Machine-learning estimates for possibly hypothetical materials:

[ML-DFT (r2SCAN)] a-Si0.96Sr0.04O1.96 (remark: a learned potential made the glass): per-atom formation energy = -2.94 eV per atom
[ML-DFT (r2SCAN)] amorphous Si46Y27Ta27 oxide (remark: a learned potential made the glass): per-atom formation energy = -3.16 eV per atom
[ML-DFT (r2SCAN)] a-Sr0.53Si0.3Ti0.17O1.47 (remark: a learned potential made the glass): per-atom formation energy = -3.22 eV per atom
[ML-r2SCAN+D3] a-Ge0.45Se0.43Si0.12 (remark: a learned potential made the glass): per-atom formation energy = -0.10 eV per atom
[ML-DFT (r2SCAN)] amorphous Si76La19Sr5 oxynitride with 29% N (remark: a learned potential made the glass): per-atom formation energy = -2.50 eV per atom
[ML-DFT (r2SCAN)] amorphous As49Al39Sc12 oxide (remark: a learned potential made the glass): per-atom formation energy = -2.59 eV per atom
[ML-r2SCAN+D3] a-S0.49Ge0.21Si0.17Ga0.07Se0.06 (remark: a learned potential made the glass): per-atom formation energy = -0.40 eV per atom
[ML-r2SCAN+D3] amorphous Ge47Sb19S28Te6 (remark: a learned potential made the glass): per-atom formation energy = -0.04 eV per atom
[ML-DFT (r2SCAN)] amorphous Si78Al17Sr5 oxide (remark: a learned potential made the glass): per-atom formation energy = -2.97 eV per atom
[ML-DFT (r2SCAN)] a-Y0.54Si0.33Sr0.13O1.6 (remark: a learned potential made the glass): per-atom formation energy = -3.47 eV per atom
[ML-r2SCAN+D3] amorphous Si25Te75 (remark: a learned potential made the glass): per-atom formation energy = 0.04 eV per atom
[ML-DFT (r2SCAN)] amorphous tantalum silicon oxynitride (Si/(Ta+Si) = 0.47, N/(N+O) = 0.07) (remark: a learned potential made the glass): per-atom formation energy = -2.77 eV per atom
[ML-DFT (r2SCAN)] amorphous Y44Si44Sr12 oxynitride with 35% N (remark: a learned potential made the glass): per-atom formation energy = -2.69 eV per atom
[ML-DFT (r2SCAN)] amorphous aluminum silicon oxynitride (Si/(Al+Si) = 0.34, N/(N+O) = 0.28) (remark: a learned potential made the glass): per-atom formation energy = -2.46 eV per atom
[ML-DFT (r2SCAN)] amorphous silicon magnesium yttrium strontium oxynitride (Mg/(Si+Mg+Y+Sr) = 0.16, Y/(Si+Mg+Y+Sr) = 0.07, Sr/(Si+Mg+Y+Sr) = 0.06, N/(N+O) = 0.23) (remark: a learned potential made the glass): per-atom formation energy = -2.53 eV per atom
[ML-DFT (r2SCAN)] amorphous germanium magnesium yttrium oxynitride (Mg/(Ge+Mg+Y) = 0.19, Y/(Ge+Mg+Y) = 0.12, N/(N+O) = 0.36) (remark: a learned potential made the glass): per-atom formation energy = -1.82 eV per atom
[ML-DFT (r2SCAN)] amorphous Si66Al30Ti4 oxynitride with 26% N (remark: a learned potential made the glass): per-atom formation energy = -2.42 eV per atom
[ML-r2SCAN+D3] a-Se0.79As0.16Ge0.05 (remark: a learned potential made the glass): per-atom formation energy = 0.00 eV per atom
[ML-DFT (r2SCAN)] a-Y0.56Si0.44O1.72 (remark: a learned potential made the glass): per-atom formation energy = -3.43 eV per atom
[ML-DFT (r2SCAN)] amorphous Y47As28Sc25 oxide (remark: a learned potential made the glass): per-atom formation energy = -3.19 eV per atom
[ML-r2SCAN+D3] amorphous As13Ge12Sb7Te68 (remark: a learned potential made the glass): per-atom formation energy = 0.08 eV per atom
[ML-DFT (r2SCAN)] a-Si0.72Ta0.28O2.14 (remark: a learned potential made the glass): per-atom formation energy = -2.92 eV per atom
[ML-r2SCAN+D3] a-Ga0.48Si0.27Ge0.25 (remark: a learned potential made the glass): per-atom formation energy = -0.38 eV per atom
[ML-r2SCAN+D3] amorphous Si23Sb8Te69 (remark: a learned potential made the glass): per-atom formation energy = 0.02 eV per atom